# Surrogate-model predictions for real and hypothetical materials (not calculations)

## Pa-3 CuS2(100) on Pm-3n Nb3Sn(100)
ML-r2SCAN+rVV10 results
remark: this method failed a lab check
separation work: 3.78 J m-2